Approximate values from a learned model

According to ML-r2SCAN, DyMg₂In₃ (space group P4/mmm, no. 123) has an electrical resistivity at 300 K of 14 uOhm cm.
At the ML-r²SCAN+rVV10 with HSE06 band edges level, a nitrogen-on-tellurium substitution in AgAlHg$_2$Te$_4$ (space group No. 121) (remark: further charges may be stable) shows a transition level ε(0/1-) measured from the VBM of 0.0 eV.
According to ML-r2SCAN, Ni$_3$Zn on an amorphous Al$_2$O$_3$ substrate (remark: a learned potential made the glass; this method failed a lab check) has a metal gate effective work function of 4.2 eV.
According to ML-HSE06, a magnesium-on-lutetium substitution in LuO$_4$Ta (space group No. 13) (remark: further charges may be stable) has a transition level ε(0/1-) measured from the VBM of 0.5 eV.
According to ML-r²SCAN+rVV10, C$_6$Hf$_4$O (10$\bar{1}$) (space group No. 14) has a surface formation energy of 1.9 J/m².
At the ML-HSE06 level, Al$_4$Co$_{13}$O$_{28}$Sb$_2$Si$_2$ (space group No. 12) shows a predicted energy gap of 3.0 eV.
According to ML-r²SCAN+rVV10, Pt$_8$Si$_4$Zr (101) (space group No. 139) has a surface formation energy of 1.6 J/m².
According to ML-r²SCAN+rVV10, a-As$_{0.4}$Se$_{0.34}$S$_{0.26}$ (remark: a learned potential made the glass) has a mass density ρ$_m$ of 3.9 g/cm³.
At the ML-r²SCAN+rVV10 with HSE06 band edges level, BiOCl monolayer supported on PtTe (remark: this method failed a lab check) shows a Φ$_{Bn}$ of 0.1 eV.
According to ML-r²SCAN+rVV10, a neutral missing strontium atom in Sr$_2$Te$_5$TlY (space group No. 36) (in the strontium-rich limit) has an E$_f$ of 5.4 eV.
According to ML-HSE06, a missing sulfur atom in AgS$_4$Sn$_2$Y (space group No. 10) (remark: further charges may be stable) has a transition level ε(0/1-) measured from the VBM of 0.8 eV.
At the ML-DD-RSH-CAM level, a hydrogen interstitial defect in GaLaTe$_2$ (space group No. 166) (remark: further charges may be stable) shows a transition level ε(1+/0) measured from the VBM of 0.1 eV.